Calculated results with some random noise added

At the approximate HSE06 level, C_int [+4] in hexagonal La2O3 (remark: The lowest form's or the saddle's largest moves, in the smaller cell and then in HSE06, add up to over 0.8 Å, so HSE06's value is less sure) shows an energy barrier for diffusion (excluding formation) (within the (0 0 1) plane) of 1.46 eV. At the approximate HSE06 level, vacancy-mediated Cl diffusion in BeO (space group P63mc) (wurtzite, on O's site, paired with a vacancy of O, charge +3) (remark: The guest and the vacancy have formal charges of one sign, so they may repel, and be kept together only by the definition) shows a rate-limiting migration barrier (within the (0 0 1) plane) of 2.5 eV. At the approximate r2SCAN level, vanadium migration by the interstitial mechanism in Ge (space group Fd-3m) (diamond-cubic, charge +2, unpaired electrons: 3) shows a 3D migration energy barrier Em of 0.84 eV. According to approximate HSE06, W(i) [+2] in CaF2 (fluorite-type) (remark: 4 of the search's elastic bands or relaxations gave no result, which could hide a lower path; r2SCAN's barrier changed by -0.58 eV from the smaller supercell to the larger, so it may not be converged in the cell's size; The program warned of excitonic_instability at the lowest form or on the highest hop, so an electronic state may not be the lowest; At the highest saddle the closed shell isn't the lowest electronic state) has an activation energy for migration (in all three dimensions) of 3.51 eV. At the approximate r2SCAN level, interstitially diffusing In in the +1 charge state in HfO2 (space group P21/c) (monoclinic) shows an energy barrier for diffusion (excluding formation) (within the (1 0 0) plane) of 2.25 eV. According to approximate HSE06, interstitial Cl carrying total charge +1 in GaP (space group F-43m) (zinc-blende) has a kinetic barrier to long-range diffusion (in all three dimensions) of 0.88 eV. According to approximate HSE06, Mo atom at an interstitial site in the +6 charge state in SrTiO3 (space group I4/mcm) (tetragonal) (remark: In r2SCAN a form with the displaced host atom further from the guest, or the host further rearranged, lies up to 0.1 eV below the lowest compact form) has an activation energy for migration (in all three dimensions) of 3.17 eV. According to approximate HSE06, Mn on interstitial sites carrying total charge 0 in ZrSiO4 (space group I41/amd) (zircon-type, unpaired electrons: 3) has a migration barrier (along [0 0 1]) of 0.36 eV.